ML-r²SCAN gives O9Ta3Y (10-2) in P2_1/m, no. 11 an ionization energy of 7.1 eV.

ML-GGA-PBEsol predicts that C4Re3 (10-10) in P6_3/mmc, no. 194 has a work function of 5.2 eV.

ML-r²SCAN+rVV10 predicts that P4/nmm Ta2Se(001) on R-3m Ti5Al2C3(0001) (remark: this method failed a lab check) has a work of separation of 2.1 J/m².

ML-r²SCAN with HSE06 band edges predicts that the point defect Sr_{Na} in Na2O9P2U in Pna2_1, no. 33 (remark: further charges may be stable) has a transition level above valence band (0/-1) of 4.3 eV.